Rough figures, taken from calculations and perturbed at random

{"compound": "SnO2", "space_group": "P42/mnm", "system": "Si hopping via vacancies, rutile, on Sn's site, paired with a vacancy of Sn, charge -4", "method": "approximate r2SCAN", "kinetic barrier to long-range diffusion (along [0 0 1]) [eV]": 2.18}
{"compound": "hafnon, HfSiO4", "system": "interstitially diffusing Cl in charge state +1", "method": "approximate r2SCAN", "remark": "The lowest form's or the saddle's largest moves, in the smaller cell and then in HSE06, add up to over 0.8 Å, so HSE06's value is less sure", "migration barrier (along [0 0 1]) [eV]": 0.43}
{"compound": "polar orthorhombic HfO2", "system": "interstitial C atom carrying total charge -2", "method": "approximate HSE06", "long-range migration barrier (along [0 0 1]) [eV]": 0.85}
{"compound": "GaN", "system": "interstitial Zn carrying total charge +2, wurtzite", "method": "approximate HSE06", "energy barrier for diffusion (excluding formation) (within the (0 0 1) plane) [eV]": 0.88}
{"compound": "Ga2O3", "system": "+1 state of the Co interstitial, β-phase, unpaired electrons: 2", "method": "approximate r2SCAN", "diffusion barrier (along [0 1 0]) [eV]": 0.15}
{"compound": "TiO2", "system": "Al on the Ti site paired with a Ti vacancy carrying total charge -5, rutile", "method": "approximate r2SCAN", "remark": "The guest and the vacancy have formal charges of one sign, so they may repel, and be kept together only by the definition", "migration barrier (in all three dimensions) [eV]": 2.11}
{"compound": "Sc2O3", "system": "interstitially diffusing Ca in charge state +2, bixbyite", "method": "approximate HSE06", "rate-limiting migration barrier (in all three dimensions) [eV]": 2.42}
{"compound": "Si3N4", "space_group": "P63/m", "system": "interstitially diffusing Ge, q = 0, β-phase", "method": "approximate HSE06", "kinetic barrier to long-range diffusion (along [0 0 1]) [eV]": 0.05}
{"compound": "BeO", "system": "C_O bound to a nearest-neighbour O vacancy, q = -2, wurtzite", "method": "approximate HSE06", "remark": "At the highest saddle the closed shell isn't the lowest electronic state", "migration enthalpy (within the (0 0 1) plane) [eV]": 5.57}
{"compound": "MoS2", "space_group": "P63/mmc", "system": "Au migration by the interstitial mechanism, bulk 2H, charge +1", "method": "approximate r2SCAN", "remark": "r2SCAN's barrier changed by -0.11 eV from the smaller supercell to the larger, so it may not be converged in the cell's size", "migration barrier (within the (0 0 1) plane) [eV]": 0.31}
{"compound": "wurtzite ZnO", "system": "H(i)(+1)", "method": "approximate r2SCAN", "kinetic barrier to long-range diffusion (in all three dimensions) [eV]": 0.29}
{"compound": "zinc-blende ZnSe", "system": "Si_i carrying total charge 0", "method": "approximate HSE06", "diffusion barrier (in all three dimensions) [eV]": 0.36}
{"compound": "TiSi2", "space_group": "Fddd", "system": "Al_Ti + V_Ti complex, C54", "method": "approximate r2SCAN", "migration barrier (within the (0 0 1) plane) [eV]": 4.37}
{"compound": "orthorhombic YF3", "system": "-2 state of interstitially diffusing C, unpaired electrons: 2", "method": "approximate r2SCAN", "long-range migration barrier (along [0 0 1]) [eV]": 0.63}
{"compound": "Au", "system": "Ni_Au bound to a nearest-neighbour Au vacancy, fcc", "method": "approximate r2SCAN", "remark": "2 of the search's elastic bands or relaxations gave no result, which could hide a lower path", "rate-limiting migration barrier (in all three dimensions) [eV]": 0.65}
{"compound": "AlN", "space_group": "P63mc", "system": "Ru in interstitial configuration in charge state +2, wurtzite", "method": "approximate r2SCAN", "migration barrier (within the (0 0 1) plane) [eV]": 2.91}
{"compound": "WSe2", "space_group": "P63/mmc", "system": "diffusing Ni interstitials carrying total charge 0, bulk 2H", "method": "approximate r2SCAN", "migration energy (within the (0 0 1) plane) [eV]": 1.19}
{"compound": "ZnS", "system": "Se_S–V_S pair in the +2 charge state, zinc-blende", "method": "approximate r2SCAN", "migration barrier (in all three dimensions) [eV]": 1.6}
{"compound": "SiC", "space_group": "F-43m", "system": "vacancy-mediated Ga diffusion, 3C, on Si's site, paired with a vacancy of Si, charge -2, unpaired electrons: 3", "method": "approximate r2SCAN", "remark": "The lowest form has the vacancy as far from the guest as the definition allows, so they may repel, and be kept together only by the definition; If the spin changes on the way, to 1 unpaired electrons, the barrier in r2SCAN could be as low as 3.69 eV; If the spin changes on the way, to 1 unpaired electrons, the barrier in HSE06 could be as low as 3.60 eV", "diffusion barrier (in all three dimensions) [eV]": 3.76}
{"compound": "diamond", "system": "0 state of Si(i), unpaired electrons: 2", "method": "approximate HSE06", "remark": "If the spin changes on the way, to 0 unpaired electrons, the barrier in r2SCAN could be as low as 4.75 eV; If the spin changes on the way, to 0 unpaired electrons, the barrier in HSE06 could be as low as 4.83 eV, or lower if opposite spins part", "migration energy (in all three dimensions) [eV]": 6.83}